Estimates for ideal, clean interfaces

compound, functional, remark, work of interfacial separation [J/m^2]
TiTc (110) [Pm3̄m]/BeAl₂O₄ (010) [Pnma] junction, surrogate r2SCAN+rVV10, this method failed a lab check: work of separation, 1.9
P6322 Ni3N(10-11) on P63/mmc Ti2AlC(0001), surrogate r2SCAN+rVV10, -, 4.7
Os (101̄0) [P6₃/mmc]/Sr₃P₂O₈ (0001) [R3̄m] junction, surrogate r2SCAN+rVV10, this method failed a lab check: work of separation, 0.7
NdS (100) [Fm3̄m]/TiN (100) [Fm3̄m] junction, surrogate r2SCAN+rVV10, -, 1
C2/c Cu6Sn5(100) on Fm-3m Al(111), surrogate r2SCAN+rVV10, -, 1.6
ThSe (100) [Fm3̄m]/TiC (100) [Fm3̄m] junction, surrogate r2SCAN+rVV10, -, 1.7
Pnma Ni2Si(100) on F-43m CuCl(110), surrogate r2SCAN+rVV10, this method failed a lab check: work of separation, 1.5
CaTi₂O₄ (010) [Cmcm]/YZn (110) [Pm3̄m] junction, surrogate r2SCAN+rVV10, -, 2.1
ZrRu (100) [Pm3̄m]/Zr₂InN (0001) [P6₃/mmc] junction, surrogate r2SCAN+rVV10, -, 4.9
P42/mnm MgF2(100) on P4/nmm BiOF(001), surrogate r2SCAN+rVV10, -, 0.6
CoPt (101) [P4/mmm]/MgB₉N (101̄1) [R3̄m] junction, surrogate r2SCAN+rVV10, this method failed a lab check: work of separation, 3.6
SrCu₂O₂ (100) [I4₁/amd]/Nb₂O₅ (100) [C2/c] junction, surrogate r2SCAN+rVV10, -, 1.6
P4/ncc Sr3SiO5(101) on P4/nmm BaHI(001), surrogate r2SCAN+rVV10, -, 0.6
P-3m1 Ni2In3(10-10) on Fm-3m YB12(111), surrogate r2SCAN+rVV10, -, 3.4
PrMg (100) [Pm3̄m]/NbN (100) [Fm3̄m] junction, surrogate r2SCAN+rVV10, -, 2.1
TiN (100) [Fm3̄m]/Fe₃Al₂Si₄ (001) [Cmcm] junction, surrogate r2SCAN+rVV10, -, 2.8
Ta₅Si₃ (110) [I4/mcm]/PtCoO₂ (0001) [R3̄m] junction, surrogate r2SCAN+rVV10, -, 6.9
ZnSiAs₂ (110) [I4̄2d]/FeSi (110) [P2₁3] junction, surrogate r2SCAN+rVV10, -, 2
I41/a CaZnF4(101) on Fm-3m LaN(100), surrogate r2SCAN+rVV10, -, 1.3
P63/mmc Tc(10-10) on Fm-3m Ag(100), surrogate r2SCAN+rVV10, -, 2.9
Ag₃Sn (001) [Pmmn]/BaAg₂ (112) [Imma] junction, surrogate r2SCAN+rVV10, -, 1.5
Ni₃S₂ (101̄1) [R32]/InSe (0001) [R3m] junction, surrogate r2SCAN+rVV10, this method failed a lab check: work of separation, 0.4
TaB (001) [Cmcm]/Fe (110) [Im3̄m] junction, surrogate r2SCAN+rVV10, -, 4.3
Sr (101̄1) [P6₃/mmc]/RbNdSe₂ (101̄1) [R3̄m] junction, surrogate r2SCAN+rVV10, this method failed a lab check: work of separation, 0.7
Sc₂C (0001) [P3̄m1]/YB₂ (101̄1) [P6/mmm] junction, surrogate r2SCAN+rVV10, -, 2.4
K₂S (110) [Fm3̄m]/Ba₂ZrS₄ (001) [I4/mmm] junction, surrogate r2SCAN+rVV10, -, 0.6
P6/mmm NdGa2(10-11) on P63/mmc Re(10-11), surrogate r2SCAN+rVV10, -, 3.7
Ru (0001) [P6₃/mmc]/Sc₂Si₂O₇ (010) [C2/m] junction, surrogate r2SCAN+rVV10, this method failed a lab check: work of separation, 1.1
CdSe (101̄0) [P6₃mc]/GeS (100) [Pnma] junction, surrogate r2SCAN+rVV10, -, 0.4
NbP (001) [I4₁md]/Y₆WO₁₂ (011̄2) [R3̄] junction, surrogate r2SCAN+rVV10, this method failed a lab check: work of separation, 2.1
Pd₃Sn (100) [Pm3̄m]/YP (100) [Fm3̄m] junction, surrogate r2SCAN+rVV10, -, 2.8
Pm-3m VIr3(110) on Cmcm CrB(010), surrogate r2SCAN+rVV10, -, 5.1